ML estimates (not calculations):

Within ML-r2SCAN meta-GGA, rhombohedral Co3AlSi4 (R-3m) is found to have a ν of 0.298.
Within ML-r2SCAN meta-GGA, Y2RhIr3Al4 (P-4m2) is found to have a ν of 0.382.
rhombohedral RbCeS2 (R-3m) was studied in ML-r2SCAN+rVV10, where its ν equals 0.253.
Within ML-r2SCAN meta-GGA, Mg4NbB5 (P4/mmm) is found to have a ν of 0.188.
Within ML-r2SCAN meta-GGA, tetragonal LaGe5InAs2 (P4/mmm) is found to have a ν of 0.314.
Within ML-r2SCAN meta-GGA, trigonal RaVF7 (P-31m) is found to have a ν of 0.338.
tetragonal ordered Zr0.5Ti0.5Zn (P4/mmm) was studied in ML-r2SCAN meta-GGA, where its ν equals 0.295.
LuPtAl (Pnma) was studied in ML-r2SCAN meta-GGA, where its ν equals 0.353.
monoclinic TiPd2Au2 (C2/m) was studied in ML-r2SCAN meta-GGA, where its ν equals 0.351.
rhombohedral mercury(II) cyanamide (R-3m) was studied in ML-r2SCAN meta-GGA, where its ν equals 0.414.
Hf6CrGa2 (P-62m) was studied in ML-r2SCAN meta-GGA, where its ν equals 0.276.
Within ML-r2SCAN meta-GGA, SrBa2Co2 (Cmmm) is found to have a ν of 0.280.
Within ML-r2SCAN meta-GGA, Ca2Pt4TiAl3 (P-4m2) is found to have a ν of 0.366.
Within ML-r2SCAN meta-GGA, Y2Sc5In13Rh4 (Immm) is found to have a ν of 0.294.
Within ML-r2SCAN meta-GGA, orthorhombic Nd3Si2O8Cl (Pnma) is found to have a ν of 0.295.
Within ML-r2SCAN meta-GGA, cubic Pt6Cu2B (Fm-3m) is found to have a ν of 0.412.
cubic Sc6HfSe8 (Fm-3m) was studied in ML-r2SCAN meta-GGA, where its ν equals 0.256.
Within ML-r2SCAN meta-GGA, tetragonal Ca2Ag3InAl4 (P-4m2) is found to have a ν of 0.331.
Within ML-r2SCAN+rVV10, orthorhombic C6H2CaO4S (Pbcm) is found to have a ν of 0.341.
Within ML-r2SCAN meta-GGA, tetragonal UCoNiSi2 (I-4m2) is found to have a ν of 0.246.
monoclinic Zr5Mg (C2/m) was studied in ML-r2SCAN meta-GGA, where its ν equals 0.309.
tetragonal MgAuSn2 (P4/mmm) was studied in ML-r2SCAN meta-GGA, where its ν equals 0.432.
Within ML-r2SCAN meta-GGA, hexagonal Nb2Ti3Zn (P63/mmc) is found to have a ν of 0.329.
Within ML-r2SCAN+rVV10, monoclinic SbTe2S6 (C2/m) is found to have a ν of 0.300.
Within ML-r2SCAN meta-GGA, orthorhombic BeAlB3 (Cmcm) is found to have a ν of 0.184.
orthorhombic La2SbTe (Amm2) was studied in ML-r2SCAN+rVV10, where its ν equals 0.271.
Within ML-r2SCAN meta-GGA, monoclinic HfTi2TaN4 (P2/m) is found to have a ν of 0.253.
Within ML-r2SCAN meta-GGA, tetragonal RhGa4Zr15 (P4/mmm) is found to have a ν of 0.309.
Within ML-r2SCAN meta-GGA, orthorhombic PdFeSn (Pnma) is found to have a ν of 0.378.
Within ML-r2SCAN meta-GGA, Al9Ge3PbW9 (P212121) is found to have a ν of 0.258.
orthorhombic InGa2Ag4Pd2Rh (Cmmm) was studied in ML-r2SCAN meta-GGA, where its ν equals 0.369.
monoclinic La6NdBiSb3Te4 (C2/m) was studied in ML-r2SCAN+rVV10, where its ν equals 0.269.